# Learned estimates of DFT results for materials that may not exist (not first-principles results)

A niobium dopant on a boron site in orthorhombic BPS$_{4}$ (I222, no. 23) (in the growth limit that most favours this defect) was studied in ML-r²SCAN+rVV10 with HSE06 band edges (remark: further charges may be stable), where its formation energy with the Fermi level at midgap equals 2.5 eV.

An iron dopant on an indium site in tetragonal Ba$_{3}$BrInSe$_{4}$ (I4/mcm, no. 140) (in the growth limit that most favours this defect) was studied in ML-r²SCAN+rVV10 with HSE06 band edges (remark: further charges may be stable), where its formation energy with the Fermi level at midgap equals 0.1 eV.

Within an ML model of the study of a defect (r²SCAN+rVV10, against HSE06's band edges), the hydrogen interstitial in monoclinic BiNa$_{2}$S$_{4}$Sb (P2$_{1}$/m, no. 11) (remark: further charges may be stable) is found to have a defect formation energy for a midgap Fermi level, minimized over the allowed atomic chemical potentials of 1.0 eV.

A zinc dopant on a gallium site in hexagonal AgCuGa$_{2}$O$_{4}$ (P$\bar{6}$m2, no. 187) (in the growth limit that most favours this defect) was studied in ML-r²SCAN with HSE06 band edges (remark: further charges may be stable), where its formation energy with the Fermi level at midgap equals 0.2 eV.

Within ML-r²SCAN with HSE06 band edges, a thulium dopant on a zinc site in S$_{4}$Sc$_{2}$Zn thiospinel (in the growth limit that most favours this defect) (remark: further charges may be stable) is found to have a formation energy with the Fermi level at midgap of 0.0 eV.

O vacancy in BaZn(CO3)Cl2 (P63/m) (in the growth that favours it most) was studied in ML-r²SCAN with HSE06 band edges (remark: further charges may be stable), where its formation energy with the Fermi level at midgap equals 2.2 eV.

Cs vacancy in CsNbY2O6 (Pmn21) (in the growth that favours it most) was studied in ML-r²SCAN with HSE06 band edges (remark: further charges may be stable), where its formation energy with the Fermi level at midgap equals 0.2 eV.

S on B's site in Rb2GaBS4 (I-4) (in the growth that favours it most) was studied in ML-r²SCAN with HSE06 band edges (remark: further charges may be stable), where its formation energy with the Fermi level at midgap equals 1.9 eV.

The hydrogen interstitial in orthorhombic Li$_{3}$P$_{7}$ (P2$_{1}$2$_{1}$2$_{1}$, no. 19) (in the growth limit that most favours this defect) was studied in ML-r²SCAN with HSE06 band edges (remark: further charges may be stable), where its formation energy with the Fermi level at midgap equals 1.6 eV.

Within an ML model of the study of a defect (r²SCAN, against HSE06's band edges), the silver interstitial in antifluorite CMg$_{2}$ (remark: further charges may be stable) is found to have a defect formation energy for a midgap Fermi level, minimized over the allowed atomic chemical potentials of 4.4 eV.

Interstitial oxygen in monoclinic NpO$_{5}$S (C2/c, no. 15) (in the growth limit that most favours this defect) was studied in ML-r²SCAN+rVV10 with HSE06 band edges (remark: further charges may be stable), where its formation energy with the Fermi level at midgap equals 2.3 eV.

Within ML-r²SCAN+rVV10 with HSE06 band edges, interstitial Se in PoSe2 (R-3m) (in the growth that favours it most) (remark: further charges may be stable) is found to have a formation energy with the Fermi level at midgap of 1.0 eV.

Within ML-r²SCAN with HSE06 band edges, a molybdenum dopant on an antimony site in orthorhombic LaO$_{9}$Sb$_{3}$ (Cmcm, no. 63) (in the growth limit that most favours this defect) (remark: further charges may be stable) is found to have a formation energy with the Fermi level at midgap of 0.1 eV.

A fluorine dopant on a selenium site in monoclinic Ge$_{2}$P$_{2}$Se$_{6}$ (Pc, no. 7) (in the growth limit that most favours this defect) was studied in ML-r²SCAN with HSE06 band edges (remark: further charges may be stable), where its formation energy with the Fermi level at midgap equals 1.0 eV.

Within ML-r²SCAN+rVV10 with HSE06 band edges, an aluminum dopant on a germanium site in triclinic Ge$_{8}$SSe$_{7}$ (P$\bar{1}$, no. 2) (in the growth limit that most favours this defect) (remark: further charges may be stable) is found to have a formation energy with the Fermi level at midgap of 1.6 eV.

Within ML-r²SCAN with HSE06 band edges, a nitrogen dopant on an oxygen site in ilmenite-type CaO$_{3}$Sn (in the growth limit that most favours this defect) (remark: further charges may be stable) is found to have a formation energy with the Fermi level at midgap of 3.2 eV.

Within ML-r²SCAN with HSE06 band edges, Tl vacancy in TlNbOBr4 (C2) (in the growth that favours it most) (remark: further charges may be stable) is found to have a formation energy with the Fermi level at midgap of 0.9 eV.

A vanadium dopant on a titanium site in monoclinic AgCuS$_{3}$Ti (P2$_{1}$/m, no. 11) (in the growth limit that most favours this defect) was studied in ML-r²SCAN with HSE06 band edges (remark: further charges may be stable), where its formation energy with the Fermi level at midgap equals 0.3 eV.

Within an ML model of the study of a defect (r²SCAN, against HSE06's band edges, with one trapped carrier's self-interaction removed), a nickel dopant on an aluminum site in rhombohedral AlPSeZn (R3m, no. 160) (remark: further charges may be stable) is found to have a defect formation energy for a midgap Fermi level, minimized over the allowed atomic chemical potentials of 1.8 eV.

A magnesium antisite on the strontium site in orthorhombic MgO$_{4}$Sr$_{3}$ (Cmmm, no. 65) (in the growth limit that most favours this defect) was studied in ML-r²SCAN with HSE06 band edges (remark: further charges may be stable), where its formation energy with the Fermi level at midgap equals 0.4 eV.

A gadolinium dopant on an indium site in hexagonal InSb (P6$_{3}$mc, no. 186) was studied in an ML model of the study of a defect (r²SCAN+rVV10, against HSE06's band edges) (remark: further charges may be stable), where its defect formation energy for a midgap Fermi level, minimized over the allowed atomic chemical potentials equals 1.5 eV.

Within an ML model of the study of a defect (r²SCAN, against HSE06's band edges, with one trapped carrier's self-interaction removed), the fluorine interstitial in monoclinic Al$_{2}$Cu$_{2}$O$_{5}$ (P2/c, no. 13) (remark: further charges may be stable) is found to have a defect formation energy for a midgap Fermi level, minimized over the allowed atomic chemical potentials of 1.9 eV.

The aluminum vacancy in monoclinic Al$_{2}$O$_{6}$SnZn (C2/m, no. 12) (in the growth limit that most favours this defect) was studied in ML-r²SCAN with HSE06 band edges (remark: further charges may be stable), where its formation energy with the Fermi level at midgap equals 4.6 eV.

Within ML-r²SCAN+rVV10 with HSE06 band edges, a fluorine dopant on a selenium site in rhombohedral K$_{3}$La$_{3}$Sb$_{2}$Se$_{12}$Y$_{2}$ (R$\bar{3}$, no. 148) (in the growth limit that most favours this defect) (remark: further charges may be stable) is found to have a formation energy with the Fermi level at midgap of 1.3 eV.

Within ML-r²SCAN with HSE06 band edges, a nitrogen dopant on an oxygen site in trigonal GeInO$_{3}$ (P$\bar{3}$1m, no. 162) (in the growth limit that most favours this defect) (remark: further charges may be stable) is found to have a formation energy with the Fermi level at midgap of 2.9 eV.

Within ML-r²SCAN+rVV10 with HSE06 band edges, a lutetium dopant on a bismuth site in trigonal Bi$_{2}$Mg$_{2}$Sr (P$\bar{3}$m1, no. 164) (in the growth limit that most favours this defect) (remark: further charges may be stable) is found to have a formation energy with the Fermi level at midgap of 2.8 eV.

The hydrogen interstitial in monoclinic InO$_{6}$Sr$_{2}$Ta (C2/m, no. 12) (in the growth limit that most favours this defect) was studied in ML-r²SCAN with HSE06 band edges (remark: further charges may be stable), where its formation energy with the Fermi level at midgap equals 1.1 eV.

Within ML-r²SCAN with HSE06 band edges, the oxygen vacancy in monoclinic Cu$_{2}$Hf$_{2}$O$_{5}$ (P2$_{1}$/c, no. 14) (in the growth limit that most favours this defect) (remark: further charges may be stable) is found to have a formation energy with the Fermi level at midgap of 3.3 eV.

A phosphorus dopant on a sulfur site in triclinic Ba$_{6}$CdCu$_{5}$Ge$_{4}$Li$_{5}$S$_{24}$Si$_{2}$ (P1, no. 1) was studied in an ML model of the study of a defect (r²SCAN, against HSE06's band edges) (remark: further charges may be stable), where its defect formation energy for a midgap Fermi level, minimized over the allowed atomic chemical potentials equals 1.1 eV.

Within ML-r²SCAN with HSE06 band edges, Co vacancy in NiCo2O4 (P21/c) (in the growth that favours it most) (remark: further charges may be stable) is found to have a formation energy with the Fermi level at midgap of 2.7 eV.

Within ML-r²SCAN with HSE06 band edges, the oxygen vacancy in triclinic Al$_{2}$CaGe$_{2}$O$_{8}$ (P$\bar{1}$, no. 2) (in the growth limit that most favours this defect) (remark: further charges may be stable) is found to have a formation energy with the Fermi level at midgap of 1.2 eV.

The cobalt interstitial in monoclinic AsCs$_{3}$O (Cm, no. 8) was studied in an ML model of the study of a defect (r²SCAN, against HSE06's band edges) (remark: further charges may be stable), where its defect formation energy for a midgap Fermi level, minimized over the allowed atomic chemical potentials equals 2.1 eV.